Task: estimate the ML-DFT (r2SCAN) result for Li5SiP3 (No. 9).
Answer: sub-bandgap reflectance 0.206

Task: estimate the ML-DFT (r2SCAN) result for NH4NaBeF4 (P-1).
Answer: sub-bandgap reflectance 0.0276

Q: What does ML-r²SCAN and HSE06 give for VRaTeO6 (No. 163)?
A: The sub-bandgap reflectance is 0.095.

Task: estimate the ML-r²SCAN+U and HSE06 result for MnK3O4 (No. 121).
Answer: sub-bandgap reflectance 0.0571

Q: What does ML-DFT (r2SCAN) give for SrMgZrGeN4 (I41/amd)?
A: The sub-bandgap reflectance is 0.176.

Q: What does ML-hybrid DFT (HSE06) give for TiZnSeO6 (No. 149)?
A: The sub-bandgap reflectance is 0.128.

Q: What does ML-DFT (r2SCAN) give for Sn7Ti6O26 (No. 4)?
A: The sub-bandgap reflectance is 0.151.

Q: What does ML-r²SCAN and r²SCAN+rVV10 give for CsScSeO3Cl2 (No. 14)?
A: The sub-bandgap reflectance is 0.0654.